# A fitted model's guesses for possibly hypothetical materials (not calculations)

At the ML-r2SCAN+rVV10 level, Pnma NiSi(111) on Fm-3m NaCl(100) (remark: this method failed a lab check) shows a W_sep of 0.5 J/m².